Estimates from a network trained on simulations for materials that may not exist (not first-principles results):

Task: estimate the ML-DD-RSH-CAM result for H_{i} in silver ditungstate (space group P-1, triclinic) (remark: further charges may be stable).
Answer: acceptor level (0/-1) above E_v 3.54 eV

Task: estimate the ML-r2SCAN+rVV10 with HSE06 band edges result for Cl_{Se} in RbAgSe4 (space group P212121, orthorhombic) (remark: further charges may be stable).
Answer: acceptor level (0/-1) above E_v 0.93 eV

Q: What does ML-r2SCAN with HSE06 band edges give for Cr on H's site in Rb2H7P3O9 (space group P-1) (remark: further charges may be stable)?
A: The acceptor level (0/-1) above E_v is 5.64 eV.

Q: What does ML-hybrid DFT (HSE06) give for Mo on N's site in BeGeN2 (space group Pna21) (remark: further charges may be stable)?
A: The acceptor level (0/-1) above E_v is 3.49 eV.

Task: estimate the ML-r2SCAN with HSE06 band edges result for V_{Cu} in Cu2ScReO4 (space group P-3m1, trigonal) (remark: further charges may be stable).
Answer: acceptor level (0/-1) above E_v 0.15 eV

Task: estimate the ML-r2SCAN with HSE06 band edges result for N_{Sc} in ScAl3N4 (space group Pm, monoclinic) (remark: further charges may be stable).
Answer: acceptor level (0/-1) above E_v 2.68 eV

Task: estimate the ML-hybrid DFT (HSE06) result for N on S's site in CuZn10GaS12 (space group P3) (remark: further charges may be stable).
Answer: acceptor level (0/-1) above E_v 0.34 eV

Q: What does ML-r2SCAN+rVV10 with HSE06 band edges give for As_{Ba} in Ba3LaCuAs4 (space group P2/c, monoclinic) (remark: further charges may be stable)?
A: The acceptor level (0/-1) above E_v is 0.34 eV.

Q: What does ML-r2SCAN with HSE06 band edges give for N on S's site in Cu2ZnGeSe2S2 (space group Pmn21) (remark: further charges may be stable)?
A: The acceptor level (0/-1) above E_v is 0.23 eV.

Task: estimate the ML-r2SCAN+rVV10 with HSE06 band edges result for Ca on Al's site in CaAl2SiS6 (space group P1) (remark: further charges may be stable).
Answer: acceptor level (0/-1) above E_v 1.26 eV

Q: What does ML-hybrid DFT (HSE06) give for Sb_{P} in Be2Ge2As3P (space group C2, monoclinic) (remark: further charges may be stable)?
A: The acceptor level (0/-1) above E_v is 1.61 eV.

Task: estimate the ML-hybrid DFT (HSE06) result for Mg_{Al} in Cu2InAlTe4 (space group I-4, tetragonal) (remark: further charges may be stable).
Answer: acceptor level (0/-1) above E_v 0.05 eV

Task: estimate the ML-DD-RSH-CAM result for V_{I} in Cs4CI3 (space group Cmmm, orthorhombic) (remark: further charges may be stable).
Answer: acceptor level (0/-1) above E_v 4.84 eV

Q: What does ML-hybrid DFT (HSE06) give for V_{Ge} in Ga2GeSe4 (space group Cccm, orthorhombic) (remark: further charges may be stable)?
A: The acceptor level (0/-1) above E_v is 0.20 eV.

Task: estimate the ML-r2SCAN+rVV10 with HSE06 band edges result for interstitial Sb in In3GaSb4 (space group P-43m) (remark: further charges may be stable).
Answer: acceptor level (0/-1) above E_v 0.49 eV

Q: What does ML-hybrid DFT (HSE06) give for N_{O} in Ba6Zn2MnHfMo2O18 (space group I4/mmm, tetragonal) (remark: further charges may be stable)?
A: The acceptor level (0/-1) above E_v is 1.39 eV.

Task: estimate the ML-hybrid DFT (HSE06) result for C on As's site in CaCuAs (space group P63/mmc) (remark: further charges may be stable).
Answer: acceptor level (0/-1) above E_v 0.00 eV

Task: estimate the ML-DD-RSH-CAM result for Cr_{Al} in AlICl6 (space group P21, monoclinic) (remark: further charges may be stable).
Answer: acceptor level (0/-1) above E_v 2.74 eV

Task: estimate the ML-hybrid DFT (HSE06) result for N_{i} in silicon (space group Fd-3m, cubic) (remark: further charges may be stable).
Answer: acceptor level (0/-1) above E_v 0.85 eV

Q: What does ML-hybrid DFT (HSE06) give for Vac_{V} in zinc metavanadate (space group Pbcn, orthorhombic) (remark: further charges may be stable)?
A: The acceptor level (0/-1) above E_v is 1.90 eV.

Q: What does ML-r2SCAN+rVV10 with HSE06 band edges give for Eu on Bi's site in BiI3 (space group R-3) (remark: further charges may be stable)?
A: The acceptor level (0/-1) above E_v is 1.38 eV.

Task: estimate the ML-r2SCAN with HSE06 band edges result for V_{S} in CaS2O5 (space group P21/c, monoclinic) (remark: further charges may be stable).
Answer: acceptor level (0/-1) above E_v 3.17 eV

Task: estimate the ML-hybrid DFT (HSE06) result for Te on Sb's site in CsSnSb (space group P3m1) (remark: further charges may be stable).
Answer: acceptor level (0/-1) above E_v 0.68 eV

Q: What does ML-r2SCAN with HSE06 band edges give for Zr_{Lu} in lutetium niobate (space group P2/c, monoclinic) (remark: further charges may be stable)?
A: The acceptor level (0/-1) above E_v is 4.69 eV.